## W/F-terminated diamond (110) metal-semiconductor junction
ML-r2SCAN results
interfacial energy γ: -1.25 J/m2

## La₂AgMnO₆ in No. 12
ML-r2SCAN results
E_form: -2.51 eV/atom